Estimated by a model fitted to DFT

zinc-blende InP, one Be atom in place of a host In atom immediately neighbouring C occupying one P site / ML-predicted HSE06 / binding energy (positive if they attract) (between neutral defects) -0.19 eV
zinc-blende GaSb (F-43m), complex of substitutional Zn on the Ga site and As occupying one Sb site at nearest-neighbour separation / ML-HSE06 / binding energy with the Fermi level at mid-gap 0.08 eV